Compound; Symmetry; System; Method; Remark; Result
LiMgAs; F-43m; interstitial H; an ML model of the study of a defect (r²SCAN, against HSE06's band edges); further charges may be stable; defect formation energy for a midgap Fermi level, minimized over the allowed atomic chemical potentials 1.92 eV
CdGaPS; R3m; Pd on Cd's site, in the growth that favours it most; ML-r²SCAN with HSE06 band edges; further charges may be stable; energy of defect formation with the Fermi level at the gap centre 1.65 eV
Dy1 Nb1 O6 Sr2; P2₁/c; niobium vacancy defect, under the most favorable growth conditions for the defect; ML-r²SCAN with HSE06 band edges; further charges may be stable; energy of defect formation with the Fermi level at the gap centre 5.51 eV
Li5Sm3SbSe6S3; P-1; Li vacancy, in the growth that favours it most; ML-r²SCAN with HSE06 band edges; further charges may be stable; energy of defect formation with the Fermi level at the gap centre 0.59 eV
Ba4Bi2Te2Se5; P4/mbm; Bi vacancy, in the growth that favours it most; ML-r²SCAN+rVV10 with HSE06 band edges; further charges may be stable; energy of defect formation with the Fermi level at the gap centre 0.90 eV
Cu2 Ge1 S3; Cc; sulfur self-interstitial, under the most favorable growth conditions for the defect; ML-r²SCAN with HSE06 band edges; further charges may be stable; energy of defect formation with the Fermi level at the gap centre 2.82 eV
Ca1 P2 Sr2; Ibam; selenium replacing phosphorus, under the most favorable growth conditions for the defect; ML-r²SCAN+rVV10 with HSE06 band edges; further charges may be stable; energy of defect formation with the Fermi level at the gap centre 0.43 eV
Al2 O5 Si1; P-1; lithium interstitial; an ML model of the study of a defect (r²SCAN, against HSE06's band edges); further charges may be stable; defect formation energy for a midgap Fermi level, minimized over the allowed atomic chemical potentials 0.92 eV
Ag2 Cd1 Si1 Te4; I-42m; magnesium replacing cadmium, under the most favorable growth conditions for the defect; ML-r²SCAN+rVV10 with HSE06 band edges; further charges may be stable; energy of defect formation with the Fermi level at the gap centre 0.08 eV
O3 Pb1 Ti1; I4/m; iron replacing titanium; an ML model of the study of a defect (r²SCAN, against HSE06's band edges); further charges may be stable; defect formation energy for a midgap Fermi level, minimized over the allowed atomic chemical potentials 0.37 eV
ordered BaSe₀.₅S₀.₅; R-3m; lanthanum replacing barium, under the most favorable growth conditions for the defect; ML-r²SCAN+rVV10 with HSE06 band edges; further charges may be stable; energy of defect formation with the Fermi level at the gap centre -1.04 eV
Ge1 O3 Zn1; R-3; copper interstitial; an ML model of the study of a defect (r²SCAN, against HSE06's band edges); further charges may be stable; defect formation energy for a midgap Fermi level, minimized over the allowed atomic chemical potentials 1.85 eV